Estimated by a model fitted to DFT

sapphire (alumina), complex of O-site N and a Cl interstitial defect by ML-predicted HSE06 (remark: shallow levels aren't counted) -> ε(+4/+2) − Ev 0.62 eV
cadmium telluride, complex of Te-site C and a Te vacancy by ML-HSE06 (remark: shallow levels aren't counted) -> ε(0/-2) − Ev 1.51 eV